Machine-learning estimates for real and hypothetical materials

According to ML-DFT (r2SCAN), a neutral O monovacancy (VO) in ZrTiSeO₆ [P4₂nm, #102] (O-rich) has a defect formation energy of 2.87 eV. According to ML-DFT (r2SCAN), potassium lutetium phosphide (K₃LuP₂) [Ibam, #72] has an energy of formation of -0.82 eV per atom. According to ML-r²SCAN+rVV10 with HSE06 band edges, the tetragonal In(110)/rhombohedral CuRhO₂(101̄4) interface (remark: this method failed a lab check) has an electron barrier of 1.25 eV. At the ML-DFT (r2SCAN) level, a (100) slab of Rh₂Ag intermetallic [Pnma, #62] shows an adsorption energy of F by r2SCAN of -0.10 eV. At the ML-r²SCAN with HSE06's shift level, amorphous Si72Mg14Zr14 oxynitride with 50% N (remark: a learned potential made the glass; this method failed a lab check) shows a predicted Tauc gap of 3.86 eV. At the ML-DFT (r2SCAN) level, Zr₁₂Zn₄Fe₃Rh₃ intermetallic [P4/mmm, #123] shows a resistivity at 300 K of 60 μΩ cm. At the ML-r²SCAN+rVV10 with HSE06 band edges level, interstitial H in BaTe3 [P-421m] (in the growth that favours it most) (remark: further charges may be stable) shows a formation energy with Fermi level in mid gap of 1.64 eV. At the ML-DFT (r2SCAN) level, CdTe7ICl15 [P1] shows a shear modulus of 4.16 GPa. According to ML-DFT (r2SCAN), CoAl/H-terminated diamond(100) has an interface energy of 2.34 J/m². According to ML-r²SCAN+rVV10, Ga-Hf-O-N glass (cation ratio Ga:Hf = 65:35, N/(N+O) = 0.41) (remark: a learned potential made the glass) has a Young's modulus of 136 GPa. According to ML-DFT (r2SCAN), Y6CSe2S3 [C2/m] has an energy of formation of -1.99 eV per atom. According to ML-DFT (r2SCAN), a dilute Ga solute in Pt [Fm-3m] has a heat of solution from its element of -1.84 eV. According to ML-r²SCAN+rVV10 with HSE06 band edges, the tetragonal MoB(001)/hexagonal Mg₃BN₃(101̄0) interface (remark: this method failed a lab check) has an electron barrier of 1.05 eV. At the ML-r²SCAN+rVV10 with HSE06 band edges level, monolayer ZrS3 on Nb(110) (remark: this method failed a lab check) shows an electron barrier of -0.04 eV. According to ML-r²SCAN+U and HSE06, C₁₂H₈CdI₂N₄O [P2₁, #4] has an electronic permittivity of 3.29. According to ML-r²SCAN+U, NdNiB₅O₁₀ [P2₁/c, #14] (remark: without LO-TO splitting) has a top optical phonon of 1377 cm⁻¹. According to ML-DFT (r2SCAN), Ag2HfGeO5 [P41] has a hole mass of 6.1 m_e. At the ML-r²SCAN with HSE06's shift level, amorphous Ir60Pb32Ti8 oxide (remark: a learned potential made the glass; this method failed a lab check) shows a predicted Tauc gap of 3.25 eV. At the ML-DFT (r2SCAN) level, a GeO₂(100) slab [C2, #5] (from the bulk band edges) shows an ionization potential of 9.53 eV. According to ML-r²SCAN+rVV10 with HSE06 band edges, the Cd(101̄0)–monolayer ZrS₃ interface (remark: this method failed a lab check) has an electron barrier of 0.05 eV. According to ML-r²SCAN+rVV10 with HSE06 band edges, the trigonal Ta₂C(101̄0)/cubic SiC₂N₄(100) interface (remark: this method failed a lab check) has an electron barrier of 2.93 eV. According to ML-DFT (r2SCAN), K16Mg7ZnSi8O32 [P-1] has an electronic permittivity of 2.50. At the ML-DFT (r2SCAN) level, Ge-Al-O-N glass (cation ratio Ge:Al = 77:23, N/(N+O) = 0.07) (remark: a learned potential made the glass) shows a formation energy of -2.19 eV/atom. According to ML-r²SCAN+rVV10, Ru(0001) in contact with ζ-Fe2N-structured W₂C(111) (remark: this method failed a lab check) has a work of separation of 4.37 J/m².